Machine-learning estimates, not calculations

estimated r2SCAN+rVV10 run on Sr2Si(001) with an AlInN2(010) [wurtzite (10-10)] overlayer finished: work of interfacial separation = 1.63 J/m2
estimated r2SCAN+rVV10 run on Li2PdO2(001) with a BaZnF4(110) overlayer finished: work of interfacial separation = 1.19 J/m2
estimated r2SCAN+rVV10 run on Fm-3m Co(100) on Pnma Ca2Sn(100) (remark: this method failed a lab check: work of separation) finished: work of interfacial separation = 1.76 J/m2
estimated r2SCAN+rVV10 run on MgO(100) with a BiInO3(110) overlayer finished: work of interfacial separation = 0.57 J/m2
estimated r2SCAN+rVV10 run on InAs(110) with a LuPO4(100) overlayer finished: work of interfacial separation = 0.78 J/m2
estimated r2SCAN+rVV10 run on LaCuOSe(100) with a Cu3Sn(100) overlayer (remark: this method failed a lab check: work of separation) finished: work of interfacial separation = 0.89 J/m2
estimated r2SCAN+rVV10 run on Hf2S(0001) with a Mo(110) overlayer finished: work of interfacial separation = 4.62 J/m2
estimated r2SCAN+rVV10 run on MgBr2(0001) with an InSe(0001) (P-6m2) overlayer finished: work of interfacial separation = 0.17 J/m2
estimated r2SCAN+rVV10 run on ZrMo2(110) with a V5Si3(110) overlayer finished: work of interfacial separation = 4.83 J/m2
estimated r2SCAN+rVV10 run on LaSe(100) with an Y2C(0001) overlayer finished: work of interfacial separation = 1.21 J/m2
estimated r2SCAN+rVV10 run on MnSb(10-10) with a Pr(0001) overlayer finished: work of interfacial separation = 2.1 J/m2
estimated r2SCAN+rVV10 run on Re(0001) coating on SrHfO3(001) (orthorhombic perovskite type) (remark: this method failed a lab check: a work of adhesion's change between two substrates) finished: work of separation (WoS) = 1.62 J/m2
estimated r2SCAN+rVV10 run on RuAl(110) on Pd2Si(0001) (Fe2P structure) (remark: this method has passed no lab check, and failed one on pairs that react) finished: work of separation (WoS) = 3.55 J/m2
estimated r2SCAN+rVV10 run on ZnAl2O4(110) with an InGaP2(112) [zincblende (110)] overlayer finished: work of interfacial separation = 1.23 J/m2
estimated r2SCAN+rVV10 run on BeSe(110) with a ZrGe2(001) overlayer (remark: this method failed a lab check: work of separation) finished: work of interfacial separation = 0.54 J/m2
estimated r2SCAN+rVV10 run on CaF2(111) with a RuSi(100) overlayer finished: work of interfacial separation = 0.55 J/m2
estimated r2SCAN+rVV10 run on Cu(001) on Al2SiO5(001) (andalusite structure) (remark: this method failed a lab check: a work of adhesion's change between two substrates) finished: work of separation (WoS) = 0.83 J/m2
estimated r2SCAN+rVV10 run on Zr3Al3C5(0001) with a TiGe2(010) overlayer finished: work of interfacial separation = 2.09 J/m2
estimated r2SCAN+rVV10 run on La4Ti3O12(10-14) with a SrBi2Ta2O9(100) overlayer finished: work of interfacial separation = 1.75 J/m2
estimated r2SCAN+rVV10 run on CuAl2(101) with a Cr(100) overlayer finished: work of interfacial separation = 3.04 J/m2
estimated r2SCAN+rVV10 run on SrN6(113) with a Ru(10-11) overlayer (remark: this method failed a lab check: work of separation) finished: work of interfacial separation = 1.13 J/m2
estimated r2SCAN+rVV10 run on SrMoO4(112) with a RbHoO2(10-14) overlayer finished: work of interfacial separation = 0.86 J/m2
estimated r2SCAN+rVV10 run on Pm-3n Cr3Si(110) on Fm-3m Cu(111) finished: work of interfacial separation = 3.86 J/m2
estimated r2SCAN+rVV10 run on Hf5Al3N(10-11) with a Fe(110) overlayer finished: work of interfacial separation = 3.69 J/m2